However they are worded, all statements below give machine-learned estimates of the named method's results, not calculations or measurements. Some random noise has been added.

In estimated HSE06, the pair binding energy (neutral charge states, negative if unbound) associated with a defect pair in germanium with an interstitial Hf atom next to a substitutional Re atom is about 2.2 eV.
Estimated HSE06 predicts the defect binding energy (pair and separate parts all uncharged, positive means bound) for the 1NN complex of a single Ta interstitial with interstitial vanadium in bixbyite Y2O3 to be 1.5 eV.
In this work, the bulk-to-interface transfer energy (dopant energy at the best interface site minus that in the semiconductor) for one Al atom in an interstitial position where Ga (α-gallium) meets Ge(001) (remark: an idealized interface) at the estimated r2SCAN level is -2.8 eV.
Estimated interfacial work of separation for the interface between Pd(001) and NbN(001) (rock salt structure) containing C at a coverage of 3/4 ML (remark: this method has passed no lab check, and failed one on pairs that react) (estimated r2SCAN+rVV10): 1.4 J/m².
If you need the binding energy for Cu on the Hf sublattice next to the Si vacancy in hafnon, HfSiO4 (remark: all defects neutral), estimated HSE06 gives about -0.12 eV.
Our estimated HSE06 estimate of the neutral-state binding energy for the 1NN complex of an extra Li atom on the monolayer with one Sn atom in place of a host W atom in monolayer WS2 is 2.2 eV.
The entry for a single vanadium interstitial at the SiGe(001) face beneath a layer of amorphous ScTaO4 (remark: an idealized interface; a learned potential made the glass) records the estimated r2SCAN interface segregation energy (lowest-energy interface site minus semiconductor bulk site) as -1.9 eV.
According to estimated r2SCAN+rVV10, the impurity-modified work of separation for an overlayer of Ag(001) on ζ-Fe2N-type W2C(111) with C at a coverage of 1.17 ML at the buried interface (remark: this method has passed no lab check, and failed one on pairs that react) equals about 1.5 J/m2.
The interfacial segregation energy for TiB on Si(110) with substitutional B on the Si site at the interface (remark: an idealized interface), according to estimated r2SCAN, is -1.71 eV.
Within the estimated r2SCAN approximation, the best-site segregation energy for interstitial Fe at the interface that Si(111) forms with LaGe (remark: an idealized interface) takes the value -1.3 eV.
For Au(001) on MgGa2O4(001) (spinel structure) with Zr at an areal density of 10.1 nm^-2 where the two meet (remark: not checked against measurements), the estimated r2SCAN separation energy per unit area (after relaxation, impurity kept on the side that minimizes the energy) is 1.8 J/m2.
Estimated HSE06 | a complex of an interstitial Fe atom and one S atom in place of a host Si atom at nearest-neighbour separation in SiGe, ordered as zinc blende (the real alloy is random) | binding energy (drop in energy from two distant neutral defects to one neutral pair) | 0.6 eV
As for the TiN(001)/ζ-Fe2N-type V2C(110) interface with 13.7 atoms/nm² of H (remark: this method has passed no lab check, and failed one on pairs that react), the relaxed interfacial work of separation with estimated r2SCAN+rVV10 comes out at 1.44 J/m2.
According to estimated r2SCAN, the relaxed work of separation for Pb(001) on WSi2(110) (molybdenum disilicide structure) with N impurities at 1.1e15 cm⁻² between them (remark: not checked against measurements) equals 0.5 J/m2.
For the 1NN complex of Mg at a site normally held by Ge with the Sr_Si substitutional defect in SiGe, ordered as zinc blende (the real alloy is random), the neutral-pair binding energy (positive when the pair is more stable than its separate neutral parts) at the estimated HSE06 level of theory is about 2.49 eV.
For a system consisting of Au(001) on HfO2(111) (baddeleyite structure) with a sheet density of 4.1e14 S atoms per cm² where the two meet (remark: this method failed a lab check: a work of adhesion's change between two substrates), the estimated r2SCAN+rVV10 interfacial work of separation is 0.58 J/m².
For F on the P sublattice as a nearest neighbour of an interstitial Au atom in zinc-blende GaP, we find the estimated HSE06 pair binding energy (energy of the isolated neutral defects minus that of the neutral pair) to be 3.1 eV.
The short answer is that the estimated r2SCAN+rVV10 relaxed adhesion energy (work per area to split the interface, minimized over which surface keeps the impurity) for a layer of W(110) on a substrate of CrB-type NbB(010) with 6.0 atoms/nm² of Cl sandwiched between them (remark: this method has passed no lab check, and failed one on pairs that react) is 0.8 J/m2.
